Surrogate-model predictions for possibly hypothetical materials (not first-principles results):

ML-r²SCAN on a learned potential's paths run on CoNiGe4 in P4/mmm, Ge migration by the interstitial mechanism, path: the easiest finished: migration energy = 0.40 eV
ML-r²SCAN+rVV10 run on tetragonal AgLaOS(001) deposited on cubic K₂Pt(111) (remark: this method failed a lab check) finished: work of interfacial separation = 1.19 J m⁻²
ML-r²SCAN with HSE06 band edges run on interface between Mo₃S₄ and H-terminated diamond(111) (remark: this method failed a lab check) finished: n-type Schottky barrier height = 4.79 eV
ML-r²SCAN+rVV10 run on Mg-terminated aluminium diboride-type MgB₂(0001)–Nb(110) interface (remark: this method failed a lab check) finished: work of separation (WoS) = 3.06 J m⁻²
ML-RPBE run on Ra₇CaNb₉C₂₁O₄(221) surface in Pm-3m, No. 221 finished: OH adsorption energy (RPBE) = -1.67 eV
ML-DFT-r2SCAN run on CaZn₈(411) surface in I4/mmm, No. 139 finished: γ_surf = 0.78 J m⁻²
ML-DFT-r2SCAN run on Ti₂MnGa₂Ni₁₀B₂ in P4/mmm, No. 123 finished: ΔHf = -0.40 eV per atom
ML-r²SCAN and r²SCAN+rVV10 run on Sr₂ZnZrSe₅ in Cmc2₁, No. 36 finished: ε(0) = 24.8
ML-r²SCAN+rVV10 run on Cs₃K₂SnP₃ in P2₁/c, No. 14 finished: G-modulus = 9.7 GPa
ML-r²SCAN+rVV10 run on Sn₁₄H₁₂Co₃Cl₂O₁₂ in P-1, No. 2 (remark: without LO-TO splitting) finished: highest phonon wavenumber at q = 0 (without LO–TO splitting) = 2811 cm⁻¹
ML-DFT-PBEsol run on Y₄GaN₂S(0001) surface in P-6m2, No. 187 finished: γ_surf = 1.47 J m⁻²
ML-r²SCAN+rVV10 run on Rb2Cd2AtF5 in Pmc21, (110) surface finished: γ_surf = 0.40 J m⁻²
ML-DFT-r2SCAN run on infinite-layer CaCoO₂ in P4/mmm, No. 123, at 300 K finished: isotopically pure lattice thermal conductivity = 9.3 W/(m K)
ML-r²SCAN with HSE06 band edges run on YB2 on β-Ga2O3(010) (remark: this method failed a lab check) finished: n-type Schottky barrier height = 0.14 eV
ML-r²SCAN+rVV10 with HSE06 band edges run on X1 oxyorthosilicate-type La₂SiO₅(−101)–Cu₃Au(111) interface finished: n-type Schottky barrier height = 3.01 eV
ML-r²SCAN+rVV10 with HSE06 band edges run on orthorhombic perovskite BaTiO₃(100)/hexagonal CaIn₂P₂(10-12) heterostructure, coincidence cell 2 finished: valence band discontinuity ΔEv (positive if higher in BaTiO₃) = -3.46 eV
ML-DFT-r2SCAN run on Pt₂Bi₅ in C2/c, No. 15 finished: predicted bandgap = 0.00 eV
ML-TASK run on Rb₃TaF₈ in P6₃mc, No. 186 finished: predicted bandgap = 5.64 eV
ML-DFT-r2SCAN run on NaScP₂S₆(010) surface in Fdd2, No. 43 finished: IP = 6.36 eV
ML-r²SCAN with HSE06 band edges run on interface between TaB₂ and N-terminated diamond(110) (remark: this method failed a lab check) finished: n-type Schottky barrier height = 2.48 eV
ML-r²SCAN+U run on SmYAl₂Mo₂O₁₂ in P-3, No. 147 finished: bulk modulus = 164 GPa
ML-DFT-r2SCAN run on Nb in Im-3m, dilute Ru solute finished: solution energy E_sol (elemental solute reference) = -1.14 eV
ML-r²SCAN+rVV10 run on C₉H₁₄Br₂O₂W in P-1, No. 2 finished: effective mass (holes) = 14.2 m₀
ML-r²SCAN+rVV10 run on Li₃Er₃As₄Se₄S₈(10-14) surface in R-3m, No. 166, from the bulk band edges (remark: 4f levels left out) finished: IP = 5.17 eV
ML-DFT-r2SCAN run on MgPtGa₂ in Cmcm, No. 63, neutral V_Ga, Ga-rich finished: energy of formation = 1.24 eV
ML-DFT-r2SCAN run on Ta2Ti3Si3 in Ibam, (101) surface finished: γ_surf = 2.29 J m⁻²
ML-HSE06+SOC run on Al₀.₈₁₂₅Ga₀.₁₈₇₅As₀.₉₃₇₅Sb₀.₀₆₂₅/Al₀.₃₇₅Ga₀.₆₂₅As₀.₈₇₅Sb₀.₁₂₅ interface (substrate: Ge(110)) (remark: this method failed a lab check) finished: conduction band discontinuity ΔEc (positive if higher in Al₀.₃₇₅Ga₀.₆₂₅As₀.₈₇₅Sb₀.₁₂₅) = 0.13 eV
ML-r²SCAN with HSE06 band edges run on AgRhO₂ in R-3m, No. 166, Ba_Ag, in the growth that favours it most (remark: further charges may be stable) finished: E_form (EF at midgap) = 3.27 eV
an ML model of a dielectric-dependent hybrid+SOC run on KₓAg₁₋ₓNbO₃ (x = 0.5)/CaₓPb₁₋ₓSnO₃ (x = 0.5) interface (substrate: K₀.₅Ag₀.₅TaO₃(001)) (remark: this method failed a lab check) finished: valence band discontinuity ΔEv (positive if higher in K₀.₅Ag₀.₅NbO₃) = -0.41 eV
ML-HSE06, on the structure from r²SCAN run on CdBeGe₂As₄ in I-4, No. 82 finished: ion-clamped dielectric constant from the HSE06 hybrid functional = 11.8
ML-r²SCAN+rVV10 run on (Al₀.₇₈Bi₀.₂₂)₂O₃ glass (remark: a learned potential made the glass) finished: dens. = 4.84 g/cm^3
ML-r²SCAN+rVV10 with HSE06 band edges run on orthorhombic SrBi₂Ta₂O₉(100)/hexagonal Na₃As(0001) heterostructure finished: valence band discontinuity ΔEv (positive if higher in SrBi₂Ta₂O₉) = -2.83 eV